Machine-learning estimates for possibly hypothetical materials (not calculations):

## Pt<sub>2</sub>Ir<sub>2</sub>Sn<sub>3</sub>ZrMg (P4/mmm, tetragonal)
ML-r²SCAN+rVV10 results
rigidity modulus: 57 GPa

## ULaK<sub>2</sub>Te<sub>4</sub> (P2/m, monoclinic)
ML-r²SCAN+rVV10 results
electron band mass: 0.55 mₑ